Machine-learning estimates, not calculations

| Formula | Functional | Remark | Result |
|---|---|---|---|
| PbTiO3 (100) [Pm-3m]/KN3 (112) [I4/mcm] stack | ML-predicted r2SCAN+rVV10 | - | work of interfacial separation 0.76 J/m2 |
| Cmcm ZrSi2(001) on P-3m1 HfTe2(0001) | ML-predicted r2SCAN+rVV10 | - | work of interfacial separation 0.59 J/m2 |
| Au (001) on a LaAlO3 (10−14) substrate | ML-predicted r2SCAN+rVV10 | this method failed a lab check: a work of adhesion's change between two substrates | work of separation (WoS) 0.9 J/m2 |
| TmTl (111) [Pm-3m]/K3Sb (0001) [P63/mmc] stack | ML-predicted r2SCAN+rVV10 | this method failed a lab check: work of separation | work of interfacial separation 0.7 J/m2 |
| Co2FeAl (100) [Fm-3m]/ZrAl3 (001) [I4/mmm] stack | ML-predicted r2SCAN+rVV10 | - | work of interfacial separation 5.6 J/m2 |
| As2S3 (010) [P21/c]/TiNiSn (110) [F-43m] stack | ML-predicted r2SCAN+rVV10 | - | work of interfacial separation 1.84 J/m2 |
| RuO2 (100) [P42/mnm]/Re (10-10) [P63/mmc] stack | ML-predicted r2SCAN+rVV10 | - | work of interfacial separation 4.02 J/m2 |
| I4/m Hf5Te4(110) on Fm-3m Rh(111) | ML-predicted r2SCAN+rVV10 | - | work of interfacial separation 2.74 J/m2 |